Machine-learning estimates:

With ML-HSE06+SOC, we obtain for the In0.625Ga0.375As0.9375P0.0625–In0.625Al0.125Ga0.25As heterointerface, coherently strained to (001)-oriented InP (remark: this method failed a lab check) a valence band offset of the first layer with respect to the second layer of 0.04 eV.
Calculations on the GaAs–Ga0.9375Al0.0625As heterointerface, coherently strained to (001)-oriented InP with ML-HSE06+SOC (remark: this method failed a lab check) yield a valence band offset of the first layer with respect to the second layer of 0.03 eV.
Calculations on the AlP–AlP0.0625As0.9375 heterointerface, coherently strained to (001)-oriented InP with ML-HSE06+SOC (remark: this method failed a lab check) yield a valence band offset of the first layer with respect to the second layer of -0.21 eV.
With ML-HSE06+SOC, we obtain for the Ga0.5Al0.5P–AlP0.4375As0.5625 heterointerface, coherently strained to (001)-oriented Al0.5Ga0.5P (remark: this method failed a lab check) a valence band offset of the first layer with respect to the second layer of -0.15 eV.
Calculations on Ge0.9375Sn0.0625/Si on GaAs(001) with ML-HSE06+SOC (remark: this method failed a lab check) yield a valence band offset of the first layer with respect to the second layer of 0.76 eV.
Calculations on In0.25Ga0.75As/Al0.6875Ga0.3125As0.6875Sb0.3125 on GaAs(001) with ML-HSE06+SOC (remark: this method failed a lab check) yield a valence band offset of the first layer with respect to the second layer of -0.07 eV.
With ML-HSE06+SOC, we obtain for the Ga0.875In0.125As–AlAs heterointerface, coherently strained to (001)-oriented InP (remark: this method failed a lab check) a valence band offset of the first layer with respect to the second layer of 0.54 eV.
With ML-HSE06+SOC, we obtain for the Ga0.375Al0.625As–In0.125Al0.875As0.9375Sb0.0625 heterointerface, coherently strained to (001)-oriented GaAs (remark: this method failed a lab check) a valence band offset of the first layer with respect to the second layer of -0.07 eV.
Calculations on the Ga0.9375In0.0625As–In0.4375Al0.5625As0.1875P0.8125 heterointerface, coherently strained to (001)-oriented AlAs0.25P0.75 with ML-HSE06+SOC (remark: this method failed a lab check) yield a valence band offset of the first layer with respect to the second layer of 0.73 eV.
Calculations on GaAs/Al0.5625Ga0.4375As0.8125Sb0.1875 on Si0.5Ge0.5(110) with ML-HSE06+SOC (remark: this method failed a lab check) yield a valence band offset of the first layer with respect to the second layer of -0.04 eV.
Calculations on the Ga0.6875In0.3125As–Ga0.3125Al0.6875Sb heterointerface, coherently strained to (110)-oriented GaAs0.5625Sb0.4375 with ML-HSE06+SOC (remark: this method failed a lab check) yield a valence band offset of the first layer with respect to the second layer of -0.64 eV.
With ML-HSE06+SOC, we obtain for the Al0.0625Ga0.9375As0.4375Sb0.5625–Al0.625Ga0.375As0.375Sb0.625 heterointerface, coherently strained to (001)-oriented InP (remark: this method failed a lab check) a valence band offset of the first layer with respect to the second layer of 0.17 eV.
With ML-HSE06+SOC, we obtain for Al0.5Ga0.5P/In0.125Al0.875P on GaAs(001) (remark: this method failed a lab check) a valence band offset of the first layer with respect to the second layer of 0.26 eV.
With ML-HSE06+SOC, we obtain for the Al0.0625Ga0.9375As0.5Sb0.5–In0.375Ga0.625As0.8125Sb0.1875 heterointerface, coherently strained to (001)-oriented InP (remark: this method failed a lab check) a valence band offset of the first layer with respect to the second layer of 0.13 eV.
Calculations on the InP–Cd0.375Mg0.625S0.4375Se0.5625 heterointerface, coherently strained to (001)-oriented InP with ML-HSE06+SOC (remark: this method failed a lab check) yield a valence band offset of the first layer with respect to the second layer of 1.08 eV.
With ML-HSE06+SOC, we obtain for the AlP0.75As0.25–AlP0.375As0.625 heterointerface, coherently strained to (001)-oriented GaAs0.3125Sb0.6875 (remark: this method failed a lab check) a valence band offset of the first layer with respect to the second layer of -0.07 eV.
Calculations on the AlP0.375As0.625–MgS heterointerface, coherently strained to (001)-oriented ZnS0.0625Te0.9375 with ML-HSE06+SOC (remark: this method failed a lab check) yield a valence band offset of the first layer with respect to the second layer of 1.95 eV.
Calculations on the In0.3125Al0.6875As0.375Sb0.625–In0.3125Al0.6875As0.5Sb0.5 heterointerface, coherently strained to (001)-oriented InP with ML-HSE06+SOC (remark: this method failed a lab check) yield a valence band offset of the first layer with respect to the second layer of 0.16 eV.
Calculations on Ge/Si0.46875Ge0.40625Sn0.125 on Si(001) with ML-HSE06+SOC (remark: this method failed a lab check) yield a valence band offset of the first layer with respect to the second layer of 0.21 eV.
Calculations on the In0.0625Al0.25Ga0.6875N–Ga0.75In0.25N heterointerface, coherently strained to (0001)-oriented AlN with ML-HSE06+SOC (remark: this method failed a lab check) yield a valence band offset of the first layer with respect to the second layer of -0.44 eV.
With ML-HSE06+SOC, we obtain for the In0.6875Al0.3125As0.3125P0.6875–ZnTe0.6875S0.3125 heterointerface, coherently strained to (001)-oriented In0.4375Ga0.5625As (remark: this method failed a lab check) a valence band offset of the first layer with respect to the second layer of -0.22 eV.
With ML-HSE06+SOC, we obtain for the ZnTe0.5625Se0.4375–Zn0.25Cd0.125Mg0.625Se heterointerface, coherently strained to (001)-oriented InP (remark: this method failed a lab check) a valence band offset of the first layer with respect to the second layer of 1.16 eV.
With ML-HSE06+SOC, we obtain for the Ga0.25In0.75As–Al0.375In0.625P heterointerface, coherently strained to (001)-oriented In0.6875Al0.3125As (remark: this method failed a lab check) a valence band offset of the first layer with respect to the second layer of 0.44 eV.
Calculations on the GaSb0.75As0.25–InP0.625As0.375 heterointerface, coherently strained to (001)-oriented InP with ML-HSE06+SOC (remark: this method failed a lab check) yield a valence band offset of the first layer with respect to the second layer of 0.82 eV.
With ML-HSE06+SOC, we obtain for the In0.4375Al0.125Ga0.4375P–Al0.5625Ga0.4375As0.75P0.25 heterointerface, coherently strained to (001)-oriented GaAs (remark: this method failed a lab check) a valence band offset of the first layer with respect to the second layer of -0.15 eV.
With ML-HSE06+SOC, we obtain for In0.5Ga0.5As0.0625Sb0.9375/In0.375Al0.375Ga0.25As0.5Sb0.5 on In0.5Ga0.5Sb(001) (remark: this method failed a lab check) a valence band offset of the first layer with respect to the second layer of 0.20 eV.
With ML-HSE06+SOC, we obtain for the CdSe–Mg0.4375Zn0.5625Te heterointerface, coherently strained to (001)-oriented In0.6875Al0.3125As (remark: this method failed a lab check) a valence band offset of the first layer with respect to the second layer of -0.64 eV.
Calculations on the Cd0.3125Zn0.6875Se–Zn0.5625Cd0.4375Se0.75Te0.25 heterointerface, coherently strained to (001)-oriented GaAs with ML-HSE06+SOC (remark: this method failed a lab check) yield a valence band offset of the first layer with respect to the second layer of -0.48 eV.
Calculations on the InP0.6875As0.3125–Ga0.375In0.625As heterointerface, coherently strained to (110)-oriented InP with ML-HSE06+SOC (remark: this method failed a lab check) yield a valence band offset of the first layer with respect to the second layer of -0.26 eV.
Calculations on the Al0.4375In0.5625As–Ga0.25In0.75As heterointerface, coherently strained to (001)-oriented AlAs0.25Sb0.75 with ML-HSE06+SOC (remark: this method failed a lab check) yield a valence band offset of the first layer with respect to the second layer of -0.17 eV.
With ML-HSE06+SOC, we obtain for the GaAs–In0.6875Al0.25Ga0.0625As heterointerface, coherently strained to (001)-oriented AlAs0.25P0.75 (remark: this method failed a lab check) a valence band offset of the first layer with respect to the second layer of -0.11 eV.
Calculations on GaAs/GaP on GaAs(110) with ML-HSE06+SOC (remark: this method failed a lab check) yield a valence band offset of the first layer with respect to the second layer of 0.33 eV.